Rough figures, taken from calculations and perturbed at random

[approximate HSE06] alpha-alumina, Cu(i)-C(O) associate (remark: the host may rearrange around C_O–Cu_i(+3); a level of C_O–Cu_i may be missing): (3+/+) charge transition level above the VBM = 2.05 eV
[approximate HSE06] h-BN in P63/mmc, C on N's site next to a vacancy of N (remark: C_N–v_N(0) has rearranged away from the named sites; C_N–v_N(-1) has rearranged away from the named sites): (0/-) charge transition level above the VBM = 4.48 eV
[approximate HSE06] diamond cubic silicon in Fd-3m, O(i)-V(Si) associate: (+/0) charge transition level above the VBM = 0.25 eV
[approximate HSE06] m-hafnium oxide, N(i)-Si(Hf) associate: (2+/+) charge transition level above the VBM = 2.14 eV
[approximate HSE06] wurtzite aluminum nitride in P6_3mc, V(N)-S(N) associate: (3+/2+) charge transition level above the VBM = 0.61 eV
[approximate HSE06] β-Ga2O3 in C2/m, C on O's site next to Li on Ga's site (remark: C_O–Li_Ga(-1) has rearranged away from the named sites; C_O–Li_Ga(-2) has rearranged away from the named sites): (-/2-) charge transition level above the VBM = 4.16 eV
[approximate HSE06] m-zirconia, C(O)-C(O) associate (remark: C_O–C_O(+8) has rearranged away from the named sites; C_O–C_O(+8) may not be converged; C_O–C_O(+6) may not be converged; a level of C_O–C_O may be missing): (8+/6+) charge transition level above the VBM = 1.17 eV
[approximate HSE06] tetragonal rutile tin dioxide, Nb(Sn)-Ga(Sn) associate: (+/0) charge transition level above the VBM = -0.27 eV
[approximate HSE06] wurtzite gallium nitride, Li(Ga) center: (+/0) charge transition level above the VBM = 0.53 eV
[approximate HSE06] 4H-silicon carbide, F(i)-V(Si) associate (remark: v_Si–F_i(+1) can rearrange into a lower defect; v_Si–F_i can rearrange into a lower defect): (+/0) charge transition level above the VBM = 0.29 eV
[approximate HSE06] zircon-type ZrSiO4, Y(Zr)-Al(Si) associate (remark: the host may rearrange around Al_Si–Y_Zr(+1)): (+/0) charge transition level above the VBM = -0.02 eV
[approximate HSE06] cubic yttrium oxide in Ia-3, Si(Y)-Si(Y) associate (remark: the host may rearrange around Si_Y–Si_Y(0)): (2+/0) charge transition level above the VBM = 4.3 eV